Estimated by a model fitted to DFT

ML-HSE06 predicts that the H<sub>i</sub>–Sn<sub>Hf</sub> complex in monoclinic HfO<sub>2</sub> (P2<sub>1</sub>/c) (remark: shallow levels aren't counted) has a trap level E<sub>t</sub> − E<sub>v</sub> (-/3-) of 4.81 eV.
surrogate HSE06 gives the N<sub>C</sub>–Cl<sub>C</sub> complex in 3C-SiC (F-43m) a binding energy for (Cl<sub>C</sub>–N<sub>C</sub>)<sup>•••</sup> from Cl<sub>C</sub><sup>••</sup> + N<sub>C</sub><sup>•</sup> (positive = bound) of -0.78 eV.